formula; method; remark; ideal work of separation [J/m^2]
cubic TiC(100) on orthorhombic RuAs2(101); ML-r²SCAN+rVV10; this method failed a lab check; 2.17
cubic KMgF3(100) on cubic Ge(111); ML-r²SCAN+rVV10; this method failed a lab check; 0.39
P213 RhSi(100) on I4/mcm TiSb2(101), fit 2; ML-r²SCAN+rVV10; this method failed a lab check; 1.87
orthorhombic InGaN2(010) [wurtzite (10-10)] on orthorhombic OsSb2(010); ML-r²SCAN+rVV10; this method failed a lab check; 1.56